Predictions of a model fitted to DFT for real and hypothetical materials

At the ML-DFT (r2SCAN) level, Tl3Pd deposited on a-ZrO2 (remark: a learned potential made the glass; this method failed a lab check) shows an EWF of 3.93 eV.
According to ML-r2SCAN+rVV10, Yb4Sb2Au2Br9 [R-3m, no. 166] has a compression modulus of 23.1 GPa.
At the ML-hybrid DFT (HSE06) level, ScTaFeCoO7 [C2/m, no. 12] shows an optical dielectric constant of 5.18.
At the ML-DFT (r2SCAN) level, a SrGe3Pd(112) slab [I-4m2, no. 119] shows a surface formation energy of 0.65 J/m2.
At the ML-hybrid DFT (HSE06) level, LaInIr2Se8 [P21/c, no. 14] shows an effective mass of electrons of 0.83 mₑ.
According to ML-r2SCAN+rVV10, amorphous Fe46Sr39Hf15 oxynitride with 47% N (remark: a learned potential made the glass) has a ΔE_form of -1.85 eV per atom.
At the ML-r2SCAN and HSE06 level, Ba3CuNb2O9 (barium copper niobate) [C2/m, no. 12] shows an optical dielectric constant of 4.59.
At the ML-DFT (r2SCAN) level, largely disordered Pt3Ba deposited on a-HfO2 (remark: a learned potential made the glass) shows an unrelaxed Wad of 2.25 J/m2.